At the ML-HSEsol level, GaBeAgO₃ (space group R3m, rhombohedral) shows an estimated band-gap energy of 2.8 eV.